Calculated results with some random noise added

With approximate HSE06, we obtain for V_Al in theta-Al2O3 a (2-/-) defect level above the top of the valence band of 2.05 eV. With approximate HSE06, we obtain for an As_Si-C_O pair in alpha-quartz O2Si (remark: As_Si–C_O can rearrange into a lower defect) a (-/0) defect level above the top of the valence band of 5.26 eV. With approximate HSE06, we obtain for an Al_Si-C_Si pair in β-N4Si3 in P63/m a (2-/-) defect level above the top of the valence band of 4.25 eV. Calculations on a Sr_Zr-Ti_Zr pair in monoclinic O2Zr in P21/c with approximate HSE06 (remark: the host may rearrange around Sr_Zr–Ti_Zr(0)) yield a (2-/0) defect level above the top of the valence band of 0.9 eV. Calculations on a Mg_Hf-V_O pair in o-HfO2 in Pca21 with approximate HSE06 yield a (-/0) defect level above the top of the valence band of 4.55 eV. Calculations on a Ge_Ga-V_Ga pair in beta-Ga2O3 with approximate HSE06 (remark: the host may rearrange around Ge_Ga–v_Ga(+1)) yield a (0/+) defect level above the top of the valence band of 0.93 eV. With approximate HSE06, we obtain for a F_O-V_O pair in rutile O2Sn in P42/mnm a (+/3+) defect level above the top of the valence band of 1.49 eV. Calculations on a Sc_Ga-V_Ga pair in wurtzite GaN with approximate HSE06 (remark: Sc_Ga–v_Ga can rearrange into a lower defect) yield a (-/0) defect level above the top of the valence band of 0.97 eV. Calculations on an Al_Ge-Al_Ge pair in rutile GeO2 with approximate HSE06 yield a (-/0) defect level above the top of the valence band of -0.42 eV. With approximate HSE06, we obtain for a N_Se-P_Se pair in 2H-Se2W (remark: N_Se–P_Se(-2) has its parts in two layers) a (2-/-) defect level above the top of the valence band of 0.71 eV. Calculations on V_La in rhombohedral AlLaO3 with approximate HSE06 yield a (-/0) defect level above the top of the valence band of 1.38 eV. With approximate HSE06, we obtain for a B_C-O_C pair in 4H-CSi in P63mc a (-/0) defect level above the top of the valence band of 2.26 eV. With approximate HSE06, we obtain for an O_N-Ti_Al pair in wurtzite AlN (remark: at or just beyond a band edge in HSE06) a (2-/-) defect level above the top of the valence band of 5.76 eV. Calculations on a Cu_Ga-N_As pair in zinc-blende AsGa in F-43m with approximate HSE06 yield a (-/0) defect level above the top of the valence band of -0.13 eV. Calculations on O_P in zinc-blende InP in F-43m with approximate HSE06 yield a (0/+) defect level above the top of the valence band of 1.37 eV. Calculations on a Li_Zn-V_In pair in GaInO4Zn in P2/m (an ordered alloy) with approximate HSE06 (remark: the host may rearrange around Li_Zn–v_In(-1); Li_Zn–v_In can rearrange into a lower defect) yield a (3-/-) defect level above the top of the valence band of 1.67 eV. Calculations on a N_S-O_S pair in 2H-S2W with approximate HSE06 (remark: N_S–O_S(0) has its parts in two layers) yield a (-/0) defect level above the top of the valence band of -0.31 eV. Calculations on La on Zr's site next to Ta on Hf's site in HfZrO4 in Pc (an ordered alloy) with approximate HSE06 yield a (0/+) defect level above the top of the valence band of 0.67 eV. Calculations on a C_N-O_N pair in hexagonal BN with approximate HSE06 yield a (0/+) defect level above the top of the valence band of 1.23 eV. Calculations on C on As's site next to a vacancy of B in cubic BAs in F-43m with approximate HSE06 yield a (-/0) defect level above the top of the valence band of 0.94 eV. Calculations on a Mg_Sc-Si_Sc pair in bixbyite O3Sc2 with approximate HSE06 yield a (+/2+) defect level above the top of the valence band of 1.01 eV. Calculations on a N_O-V_O pair in zircon (O4SiZr) with approximate HSE06 (remark: N_O–v_O(+4) may not be converged) yield a (3+/4+) defect level above the top of the valence band of 0.13 eV. With approximate HSE06, we obtain for a N_O-H_i pair in bixbyite O3Y2 a (0/3+) defect level above the top of the valence band of 1.74 eV. With approximate HSE06, we obtain for an Al_Ti-Mg_Ti pair in rutile O2Ti (remark: sensitive to the host's soft mode) a (3-/0) defect level above the top of the valence band of 0.24 eV.